Values estimated by a neural network for possibly hypothetical materials (not simulated directly):

Al (001) in contact with SrO (110) by ML-r²SCAN+rVV10 with HSE06 band edges → electron barrier 0.77 eV
Co (0001) in contact with MgGa$_{2}$O$_{4}$ (001) by ML-r²SCAN+rVV10 with HSE06 band edges → electron barrier 1.63 eV
Ga(010) on HfGeO4(001) (scheelite structure) by ML-r²SCAN+rVV10 with HSE06 band edges → electron barrier 1.71 eV
V (110) in contact with Y$_{2}$Si$_{2}$O$_{7}$ (111) by ML-r²SCAN+rVV10 with HSE06 band edges → electron barrier 1.81 eV
Ga(010) on La2SiO5(−101) (X1 oxyorthosilicate structure) by ML-r²SCAN+rVV10 with HSE06 band edges → electron barrier 2.64 eV
TiN (001) in contact with SnO$_{2}$ (110) by ML-r²SCAN+rVV10 with HSE06 band edges → electron barrier -0.60 eV
Tl (0001) in contact with LaOCl (001) by ML-r²SCAN+rVV10 with HSE06 band edges → electron barrier 1.19 eV
Sc (0001) in contact with CaO (001) by ML-r²SCAN+rVV10 with HSE06 band edges → electron barrier 0.95 eV
Cr (110) in contact with LaScO$_{3}$ (100) by ML-r²SCAN+rVV10 with HSE06 band edges → electron barrier 1.45 eV
CuZn(110) on SiC(10−10) (4H structure) by ML-r²SCAN+rVV10 with HSE06 band edges → electron barrier 1.78 eV
Os (0001) in contact with tetragonal zirconia-type ZrO$_{2}$ (001) by ML-r²SCAN+rVV10 with HSE06 band edges → electron barrier 1.78 eV
Al$_{3}$Sc (111) in contact with ZnWO$_{4}$ (010) by ML-r²SCAN+rVV10 with HSE06 band edges → electron barrier 0.32 eV
In (101) in contact with rutile-type GeO$_{2}$ (110) by ML-r²SCAN+rVV10 with HSE06 band edges → electron barrier 0.42 eV
Cu (001) in contact with BeO (10$\bar{1}$0) by ML-r²SCAN+rVV10 with HSE06 band edges → electron barrier 5.17 eV
V(110) on SrMoO4(001) (scheelite structure) by ML-r²SCAN+rVV10 with HSE06 band edges → electron barrier 0.68 eV
Na(110) on NaF(001) (rock salt structure) by ML-r²SCAN+rVV10 with HSE06 band edges → electron barrier 1.92 eV
Li (110) in contact with rutile-type TiO$_{2}$ (100) by ML-r²SCAN+rVV10 with HSE06 band edges → electron barrier 0.23 eV
Ga(010) on GeO2(110) (rutile structure) by ML-r²SCAN+rVV10 with HSE06 band edges → electron barrier 0.62 eV
Bi (0001) in contact with LiTaO$_{3}$ (10$\bar{1}$0) by ML-r²SCAN+rVV10 with HSE06 band edges → electron barrier 1.58 eV
Os (0001) in contact with WO$_{3}$ (001) by ML-r²SCAN+rVV10 with HSE06 band edges → electron barrier 0.26 eV
TiN(001) on SrF2(111) (fluorite structure) by ML-r²SCAN+rVV10 with HSE06 band edges → electron barrier 1.77 eV
Cd(0001) on KBr(001) (rock salt structure) by ML-r²SCAN+rVV10 with HSE06 band edges → electron barrier 2.37 eV
Mo (110) in contact with SnO (001) by ML-r²SCAN+rVV10 with HSE06 band edges → electron barrier -0.12 eV
Pd (001) in contact with ZnTiO$_{3}$ (10$\bar{1}$4) by ML-r²SCAN+rVV10 with HSE06 band edges → electron barrier 1.86 eV